Machine-learning estimates, not calculations

- Pnma CsPbBr3(010) with a P6/mmm HfB2(10-11) overlayer: surrogate r2SCAN+rVV10 (remark: this method failed a lab check: work of separation) work per unit area to separate the interface into two free surfaces 1 J/m²
- F-43m NbFeSb(110) with a Pm-3m CoGa(110) overlayer: surrogate r2SCAN+rVV10 (remark: this method failed a lab check: work of separation) work per unit area to separate the interface into two free surfaces 3.8 J/m²
- Pnma ThS2(100) with a P21/m MoTe2(001) overlayer: surrogate r2SCAN+rVV10 (remark: this method failed a lab check: work of separation) work per unit area to separate the interface into two free surfaces 0.3 J/m²
- Pmn21 Cu3PSe4(010) with a P-3m1 PtSe2(0001) overlayer: surrogate r2SCAN+rVV10 (remark: this method failed a lab check: work of separation) work per unit area to separate the interface into two free surfaces 0.4 J/m²
- P4/mmm CuAu(001) on P6/mmm YSi2(11-20): surrogate r2SCAN+rVV10 work per unit area to separate the interface into two free surfaces 2.7 J/m²
- P63/mmc Sm(0001) with a Pm-3m ErMg(111) overlayer: surrogate r2SCAN+rVV10 work per unit area to separate the interface into two free surfaces 2 J/m²
- P42/mnm MoO2(100) with a P-3m1 Sb2Te(0001) overlayer: surrogate r2SCAN+rVV10 work per unit area to separate the interface into two free surfaces 0.3 J/m²
- Pm-3m LaSn3(111) with a P42/mnm Ti2N(110) overlayer: surrogate r2SCAN+rVV10 work per unit area to separate the interface into two free surfaces 2.9 J/m²
- P63/mcm Nb5N6(0001) with a Cmcm CaAg(010) overlayer: surrogate r2SCAN+rVV10 work per unit area to separate the interface into two free surfaces 2.2 J/m²
- Hf(0001) on NbN(110) (rock salt structure): surrogate r2SCAN+rVV10 (remark: this method has passed no lab check, and failed one on pairs that react) reversible work per unit area to separate the interface into two free surfaces 4.2 J/m²
- Fd-3m NdPt2(110) on I-4 Zr3Te(110): surrogate r2SCAN+rVV10 work per unit area to separate the interface into two free surfaces 4.2 J/m²
- Fm-3m Rb2O(111) with a P6/mmm SrPd5(0001) overlayer: surrogate r2SCAN+rVV10 (remark: this method failed a lab check: work of separation) work per unit area to separate the interface into two free surfaces 0.7 J/m²
- P-3m1 Sb2Te(0001) with a Pm-3m YMg(110) overlayer: surrogate r2SCAN+rVV10 work per unit area to separate the interface into two free surfaces 1.6 J/m²
- R-3m PdCoO2(01-12) on Fd-3m Fe3O4(100): surrogate r2SCAN+rVV10 work per unit area to separate the interface into two free surfaces 2.5 J/m²
- P63/mmc Be(0001) with a Pm-3m YPd3(110) overlayer: surrogate r2SCAN+rVV10 work per unit area to separate the interface into two free surfaces 3.7 J/m²
- F-43m TbNiSb(100) with a Fm-3m ScSe(100) overlayer: surrogate r2SCAN+rVV10 (remark: this method failed a lab check: work of separation) work per unit area to separate the interface into two free surfaces 1.4 J/m²
- C2/c BiVO4(010) with a P41212 SiO2(001) overlayer: surrogate r2SCAN+rVV10 work per unit area to separate the interface into two free surfaces 2.2 J/m²
- R3m Ga3PO7(11-20) with a P-6m2 MoP(10-10) overlayer: surrogate r2SCAN+rVV10 (remark: this method failed a lab check: work of separation) work per unit area to separate the interface into two free surfaces 1.8 J/m²
- P-3m1 ZrTe2(0001) with a Pbcn W2C(010) overlayer: surrogate r2SCAN+rVV10 work per unit area to separate the interface into two free surfaces 1.7 J/m²
- Fm-3m YSe(100) with a Pm-3m RuAl(110) overlayer: surrogate r2SCAN+rVV10 work per unit area to separate the interface into two free surfaces 2.2 J/m²
- P4/mbm KAlF4(001) with a R-3 Mo3Te4(10-11) overlayer: surrogate r2SCAN+rVV10 (remark: this method failed a lab check: work of separation) work per unit area to separate the interface into two free surfaces 0.2 J/m²
- I4/mcm TlInTe2(211) with a Fm-3m PbSe(100) overlayer: surrogate r2SCAN+rVV10 work per unit area to separate the interface into two free surfaces 0.4 J/m²
- I4/mmm WSi2(110) with a Fd-3m ZrMo2(111) overlayer: surrogate r2SCAN+rVV10 work per unit area to separate the interface into two free surfaces 4.8 J/m²
- Cmcm SrSn(001) with a Pnma Ir2Si(001) overlayer: surrogate r2SCAN+rVV10 work per unit area to separate the interface into two free surfaces 2.1 J/m²
- Pa-3 ZnSe2(100) with a P63mc MoN(10-10) overlayer: surrogate r2SCAN+rVV10 (remark: this method failed a lab check: work of separation) work per unit area to separate the interface into two free surfaces 1.9 J/m²
- Fm-3m NdSe(100) with a P6/mmm YbSi2(11-20) overlayer: surrogate r2SCAN+rVV10 work per unit area to separate the interface into two free surfaces 1.3 J/m²
- P63/mmc Ti(10-10) on Pm-3m ScPt3(111): surrogate r2SCAN+rVV10 work per unit area to separate the interface into two free surfaces 5.2 J/m²
- Pm-3m RuAl(100) with a P63/mcm Y5Ge3(10-10) overlayer: surrogate r2SCAN+rVV10 work per unit area to separate the interface into two free surfaces 4.3 J/m²
- Pnnm FeAs2(010) with a P63mc AlN(10-10) overlayer: surrogate r2SCAN+rVV10 work per unit area to separate the interface into two free surfaces 1.6 J/m²
- Pnma LaYO3(110) with a Pm-3m LaPd3(111) overlayer: surrogate r2SCAN+rVV10 (remark: this method failed a lab check: work of separation) work per unit area to separate the interface into two free surfaces 1.7 J/m²
- P-421m AgYTe2(101) with a P-3m1 Ac2O3(0001) overlayer: surrogate r2SCAN+rVV10 work per unit area to separate the interface into two free surfaces 1.2 J/m²
- Fd-3m LiGa(110) with a P63/mmc TaS2(0001) overlayer: surrogate r2SCAN+rVV10 work per unit area to separate the interface into two free surfaces 1.2 J/m²